compound; space group; theory; result
Th5Y5TeAs8Se; P1; ML-r²SCAN+rVV10; bulk modulus 93 GPa
C9H16Ba2BrO8Pr; P-1; ML-r²SCAN+rVV10; enthalpy of formation -1.02 eV atom⁻¹